compound	symmetry	functional	reflectivity at the dip [%]
Ta2Ti3Si	No. 166	ML-r2SCAN	49.6
YNi4Ga6	P-6m2	ML-r2SCAN	45.1
CaMg9Al3	No. 12	ML-r2SCAN	77.3
La12Ta2Ti3N18	Immm	ML-r2SCAN	18.6
YSc3Al8	No. 156	ML-r2SCAN	53.3
La3TiNi3Ag17	No. 123	ML-r2SCAN	51.6
Mg7V7Fe7Cu15	No. 156	ML-r2SCAN	55.2
La2CoPd	Amm2	ML-r2SCAN	50.6